Values estimated by a neural network for possibly hypothetical materials:

We ran ML-DFT (r2SCAN) on a neutral O monovacancy in monoclinic Sr2LaAlO5 in C2, #5 (in the oxygen-rich limit) and found that its formation energy is 6.4 eV.
When monoclinic Cs2PuO2F4 in C2/m, #12 is calculated with ML-r2SCAN+U, the E_f is -3.1 eV per atom.
When Ti4Ni2C3 in P-3m1 is calculated with ML-DFT (r2SCAN), the bulk modulus K is 204 GPa.
When a (10-14)-oriented rhombohedral Sc2Zn17 surface in R-3m, #166 is calculated with ML-DFT (r2SCAN), the surface energy σ is 1.3 J m⁻².
When cubic Sc2GaS4 in Fd-3m, #227 is calculated with ML-DFT (r2SCAN), the electrical resistivity at 300 K is 65 μΩ·cm.
When amorphous Al35Hf32Si26La7 oxynitride with 35% N is calculated with ML-r2SCAN with HSE06's shift (remark: a learned potential made the glass; this method failed a lab check), the estimated Tauc optical gap is 4.3 eV.
When hafnium magnesium oxynitride glass (Mg/(Hf+Mg) = 0.1, N/(N+O) = 0.07) is calculated with ML-DFT (r2SCAN) (remark: a learned potential made the glass), the static k value is 20.
We ran ML-hybrid DFT (HSE06) on Ge0.29Si0.14S0.57 glass (remark: a learned potential made the glass) and found that its estimated electronic gap not counting tail states is 2.7 eV.
When tetragonal ScTiFe4Ga2 in P4/mmm, #123 is calculated with ML-r2SCAN+rVV10, the bulk modulus K is 121 GPa.
When the In0.8125Ga0.1875As/CdS0.6875Se0.3125 heterojunction grown on InP(110) is calculated with ML-HSE06 + SOC (remark: this method failed a lab check), the conduction-band edge of CdS0.6875Se0.3125 above that of In0.8125Ga0.1875As is 0.1 eV.
We ran ML-HSE06+D3 on AgB3As2Te2 in P-4m2 and found that its estimated band gap is 0.9 eV.
We ran ML-DFT (r2SCAN) on a (010)-oriented monoclinic Mg3Al2O6 surface in Pc, #7 and found that its VBM depth below vacuum is 5.8 eV.